beta-hafnium, dilute-limit Bi incorporation; ML-r2SCAN; heat of solution from its element -0.33 eV
In0.875Ga0.125As0.5625Sb0.4375/In0.25Al0.75As0.3125Sb0.6875 on GaSb(001); ML-HSE06 + spin-orbit coupling (remark: this method failed a lab check); hole barrier from the first layer into the second 0.25 eV
amorphous As78Al22 oxide; ML-HSE06 (remark: a learned potential made the glass); estimated gap with tail states 4.59 eV
K2TiCl4F (space group P4/mmm); ML-r2SCAN+U (remark: without LO-TO splitting); highest zone-center phonon frequency 442 cm-1
orthorhombic RbLi2(OH)3 (space group Cmcm); ML-HSE06; estimated band gap 6.28 eV
tetragonal Pd5InTe2 (space group I4/mmm); ML-r2SCAN+rVV10; formation energy -0.41 eV/atom
non-crystalline aluminum lanthanum silicon oxide (La/(Al+La+Si) = 0.31, Si/(Al+La+Si) = 0.24); ML-HSE06 (remark: a learned potential made the glass); estimated gap with tail states 5.50 eV
MoSi2-type TaNi2(001) covered by tetragonal V8N(100); ML-r2SCAN+rVV10 (remark: this method failed a lab check); work of separation 5.56 J/m²
Hf5Se4Te4 (space group P-1), (100) surface; an ML model of the study of adsorption in HSE06+D4 (starting from r2SCAN+rVV10's structures); adsorption energy of CO by HSE06+D4 -0.93 eV
amorphous Zr14.3La11.8Hf9.7O61N3.2; ML-r2SCAN+rVV10 (remark: a learned potential made the glass); density 6.76 g/cm³
tetragonal Hf4NbC5 (space group I4/m), (110) surface plane; ML-r2SCAN; work function 3.23 eV
LaPd5 on an In2AsP(001) substrate; ML-r2SCAN with HSE06 band edges (remark: this method failed a lab check); electron barrier -0.10 eV
monoclinic Rb3NaTh2S6 (space group C2/m), (001) surface plane, from the bulk band edges; ML-HSE06; ionization energy 3.38 eV
Al0.875Ga0.125Sb/In0.9375Ga0.0625As on InAs(110); ML-HSE06 + spin-orbit coupling (remark: this method failed a lab check); hole barrier from the first layer into the second 0.31 eV
monoclinic Cd2Zn2PTe2I (space group Pc); ML-r2SCAN+rVV10; shear modulus 17.3 GPa
monolayer PtS2 on NbSe2; ML-r2SCAN+rVV10 with HSE06 band edges (remark: this method failed a lab check); electron barrier 1.40 eV
Fm-3m Au(100) on P42/mnm GeO2(110); ML-r2SCAN+rVV10 with HSE06 band edges (remark: this method failed a lab check); electron barrier 0.25 eV
non-crystalline AlLaON (39.9 at.% Al, 3.9 at.% La, 37.1 at.% O and 19.1 at.% N); ML-HSE06 (remark: a learned potential made the glass); estimated gap with tail states 3.91 eV
non-crystalline GaTaMgON (30.2 at.% Ga, 6.4 at.% Ta, 3.2 at.% Mg, 51.8 at.% O and 8.4 at.% N); an ML model of a learned potential; density 5.01 g/cm³
hexagonal TmOs2 (space group P6_3/mmc), (21-30) surface plane; ML-r2SCAN; work function 3.80 eV
a-Co-W (35 at.% W, balance Co); ML-r2SCAN (remark: a learned potential made the glass); formation energy 0.27 eV/atom
monoclinic Cs2HgSiTe4 (space group P2/c); ML-r2SCAN+rVV10; mean electron effective mass 0.65 m_e
triclinic NiVO3 (space group P-1), (010) surface plane, from the bulk band edges; ML-HSE06; ionization energy 6.46 eV
film of tetragonal AlGaAs2(100) [zincblende (110)] on zinc-blende ZnTe(100); ML-r2SCAN+rVV10 with HSE06 band edges; valence offset (film less substrate) -0.12 eV